formula	functional	remark	barrier height ΦBn [eV]
TiRu(100) contact to NiTiO3(0001)	ML-r2SCAN+rVV10 with HSE06 band edges	this method failed a lab check	0.8
P6/mmm AlB2(10-11) on F-43m AlSb(111)A, fit 4	ML-r2SCAN+rVV10 with HSE06 band edges	this method failed a lab check	1.0
ScGe2(010) contact to InP(100)	ML-r2SCAN+rVV10 with HSE06 band edges	this method failed a lab check	0.4
TiSi2(111) (Fddd) contact to Zr3GeO8(103)	ML-r2SCAN+rVV10 with HSE06 band edges	this method failed a lab check	1.6
Pt6Si5(001) contact to HfPdSn(100)	ML-r2SCAN+rVV10 with HSE06 band edges	this method failed a lab check	0.2
Pt(111) contact to YCuO2(11-22)	ML-r2SCAN+rVV10 with HSE06 band edges	this method failed a lab check	2.8
Pb(100) contact to Ba2CaWO6(110)	ML-r2SCAN+rVV10 with HSE06 band edges	this method failed a lab check	0.6
Ti(0001) contact to Li2ZrF6(10-10)	ML-r2SCAN+rVV10 with HSE06 band edges	this method failed a lab check	1.3
P63/mmc Zr3Al3C5(0001) on P-1 In4Sn3O12(001)	ML-r2SCAN+rVV10 with HSE06 band edges	this method failed a lab check	-0.6
ZrTe3(001) contact to SrIn2P2(0001)	ML-r2SCAN+rVV10 with HSE06 band edges	this method failed a lab check	0.9
Cr2AlC(0001) contact to LiO(10-12)	ML-r2SCAN+rVV10 with HSE06 band edges	this method failed a lab check	2.0
TiSi(110) contact to SrCN2(01-12)	ML-r2SCAN+rVV10 with HSE06 band edges	this method failed a lab check	1.7
NbTe4(110) contact to BP(111)B	ML-r2SCAN+rVV10 with HSE06 band edges	this method failed a lab check	1.3
Ti2AlC(0001) contact to AlInAs2(100) [zincblende (110)], lattice match 3	ML-r2SCAN+rVV10 with HSE06 band edges	this method failed a lab check	0.4
Na(110) contact to LaCuOSe(100)	ML-r2SCAN+rVV10 with HSE06 band edges	this method failed a lab check	0.9
TaAs(103) contact to MgB4(100)	ML-r2SCAN+rVV10 with HSE06 band edges	this method failed a lab check	1.1
CoGa(110) contact to AgInS2(101)	ML-r2SCAN+rVV10 with HSE06 band edges	this method failed a lab check	0.1
Mo3Ga(100) contact to BaPbO3(110)	ML-r2SCAN+rVV10 with HSE06 band edges	this method failed a lab check	-0.9
HfRu(110) contact to triclinic HfZrO4(001) [baddeleyite (001)]	ML-r2SCAN+rVV10 with HSE06 band edges	this method failed a lab check	1.1
hexagonal C(0001) contact to InGaP2(100) [zincblende (110)], lattice match 2	ML-r2SCAN+rVV10 with HSE06 band edges	this method failed a lab check	0.8
AuSn4(010) contact to MgRh2O4(100)	ML-r2SCAN+rVV10 with HSE06 band edges	this method failed a lab check	1.7
NbP(001) contact to ZnSb(001)	ML-r2SCAN+rVV10 with HSE06 band edges	this method failed a lab check	0.6
P6/mmm TaB2(0001) on Fm-3m HfO2(111)	ML-r2SCAN+rVV10 with HSE06 band edges	this method failed a lab check	1.5
LaSe(100) contact to ZnGa2S4(100)	ML-r2SCAN+rVV10 with HSE06 band edges	this method failed a lab check	0.9
Pt2Si(112) contact to BaAgSb(10-10)	ML-r2SCAN+rVV10 with HSE06 band edges	this method failed a lab check	0.6
TaB2(0001) contact to TlBiS2(10-14)	ML-r2SCAN+rVV10 with HSE06 band edges	this method failed a lab check	-0.3
TiAl(101) contact to SrAs(10-10)	ML-r2SCAN+rVV10 with HSE06 band edges	this method failed a lab check	-0.1
K(110) contact to cubic ZrO2(110)	ML-r2SCAN+rVV10 with HSE06 band edges	this method failed a lab check	0.6
Nb3Se4(11-20) contact to CuGaSe2(101)	ML-r2SCAN+rVV10 with HSE06 band edges	this method failed a lab check	0.6
Ir3Si(001) contact to Sb2Se3(100)	ML-r2SCAN+rVV10 with HSE06 band edges	this method failed a lab check	0.8
TbZn(111) contact to Ba2ZrS4(101)	ML-r2SCAN+rVV10 with HSE06 band edges	this method failed a lab check; 4f levels left out	-0.8
WC(10-10) contact to tetragonal GeO2(100)	ML-r2SCAN+rVV10 with HSE06 band edges	this method failed a lab check	0.5